# Estimates from a network trained on simulations for materials that may not exist (not first-principles results)

With ML-DFT (r2SCAN), we obtain for the RhPb/InGaAs$_2$(001) interface an interfacial energy γ of 0.49 J m⁻².
With ML-DFT (r2SCAN), we obtain for the HfPt$_3$/Cd$_2$SeTe(001) interface an interfacial energy γ of 1.23 J m⁻².
With ML-DFT (r2SCAN), we obtain for the YNi/AlAs(001) interface an interfacial energy γ of -0.75 J m⁻².
With ML-DFT (r2SCAN), we obtain for the Hf$_2$Cu/ZnS(001) interface an interfacial energy γ of -0.35 J m⁻².
Calculations on the MgAu/AlN(0001) interface with ML-DFT (r2SCAN) yield an interfacial energy γ of 1.74 J m⁻².
Calculations on the RhPb/Ga$_2$AsP(001) interface with ML-DFT (r2SCAN) yield an interfacial energy γ of 0.57 J m⁻².
Calculations on the Ti$_2$AlC/ZnO(0001) interface with ML-DFT (r2SCAN) yield an interfacial energy γ of -4.74 J m⁻².
With ML-DFT (r2SCAN), we obtain for the Sc/3C-SiC(110) interface an interfacial energy γ of -0.03 J m⁻².